# Output of a DFT surrogate for known or invented materials (not first-principles results)

compound	functional	remark	predicted Tauc optical gap [eV]
a-Si0.59Ba0.18Al0.14P0.09O1.795	ML-r²SCAN with HSE06's shift	a learned potential made the glass; this method failed a lab check	6.68
a-Si0.64Ti0.29Ta0.07O2.035	ML-r²SCAN with HSE06's shift	a learned potential made the glass; this method failed a lab check	4.76
amorphous Zr70La30 oxynitride with 6% N	ML-r²SCAN with HSE06's shift	a learned potential made the glass; this method failed a lab check	4.21
a-B0.55Al0.28Na0.17O1.33	ML-r²SCAN with HSE06's shift	a learned potential made the glass; this method failed a lab check	6.90
a-Ge33Sb11Se56	ML-r²SCAN with HSE06's shift	a learned potential made the glass; this method failed a lab check	1.16
a-Al0.7Y0.3O1.5	ML-r²SCAN with HSE06's shift	a learned potential made the glass; this method failed a lab check	5.77
a-B0.56P0.25Zr0.19O1.845	ML-r²SCAN with HSE06's shift	a learned potential made the glass; this method failed a lab check	5.96
a-Mg0.5Si0.25Ga0.14W0.11O1.54	ML-r²SCAN with HSE06's shift	a learned potential made the glass; this method failed a lab check	4.77